Estimates, from a fitted model

For each compound: ML-estimated Debye temperature [K]; ML-estimated formation enthalpy [eV/atom]; ML-estimated temperature of fusion [K]; ML-estimated elastic modulus E [GPa]; ML-estimated volume per atom [Å^3]
Nb$_{0.11}$Mo$_{0.89}$: 441 -0.06 2700 324 15.73
GaNiSb: 277 -0.35 1100 109 17.70
LaPtGd: 163 -0.92 1500 57 26.9
Pt$_{2}$CdGd: 196 -0.83 1700 108 19.39
Ca3Co2O3Te3: 241 -1.72 1400 65 20.5
MnCeGe$_{3}$: 270 -0.54 1300 126 19.01
FeCo$_{2}$Si$_{0.2}$Ge$_{0.8}$: 433 -0.23 1400 207 11.69
Mg$_{0.94}$Fe$_{0.06}$SiO$_{3}$: 770 -3.15 1700 212 10.24
BaTi$_{0.94}$Fe$_{0.002}$Hf$_{0.06}$O$_{3}$: 413 -3.46 1900 190 12.92
In3Re2Mo3: 311 0.06 1700 214 17.55
orthorhombic MgY$_{2}$SrO$_{5}$ (space group Immm, No. 71): 500 -3.56 2200 189 13.27
TeSeCl: 165 -0.29 530 27.0 28.7
PtMgF$_{6}$: 324 -2.36 950 66 12.26
YFe$_{2}$B$_{2}$Mo: 508 -0.39 1800 263 12.42
MoAs$_{1.25}$P$_{0.75}$: 498 -0.42 1600 257 15.91
SCo$_{2}$As$_{2}$: 397 -0.40 1300 181 14.39
Li$_{0.88}$Nb$_{3}$O$_{0.12}$N$_{3.88}$: 570 -1.29 2500 379 10.19
Rh$_{4}$Ga$_{20}$S: 296 -0.37 840 118 16.72
CaNi$_{1.93}$Fe$_{0.04}$As$_{2}$: 305 -0.68 1500 102 16.49
PrPt$_{1.51}$Zn$_{0.49}$: 221 -0.97 1800 112 20.0
Na$_{1.5}$Al$_{0.98}$Si$_{0.5}$Ga$_{0.014}$: 350 -0.12 890 42.2 23.6
LaNi$_{2}$P$_{0.32}$Ge$_{1.68}$: 326 -0.75 1600 130 16.93
Cu$_{2}$Nb$_{9}$S$_{6}$: 328 -0.81 1800 164 16.76
Hg0.85Co1.15: 218 0.15 1000 100 15.15
SrRh2O2: 344 -1.38 1700 145 13.62
tetragonal Cu$_{7}$AgSi$_{2}$ (space group I4/mmm, No. 139): 323 -0.05 1100 141 12.62
PrRb$_{2}$O$_{3}$: 249 -2.45 1400 58 20.6
AlN$_{0.99}$O$_{0.01}$: 964 -1.66 2900 323 10.37
MgCr$_{6}$Sn$_{6}$: 324 -0.03 1200 117 18.08
Rh$_{0.46}$Ru$_{0.54}$: 495 0.00 2200 390 13.62
PdZnBa$_{3}$O$_{6}$: 328 -2.21 1700 122 15.40
EuMn4As12: 316 -0.36 1200 120 19.14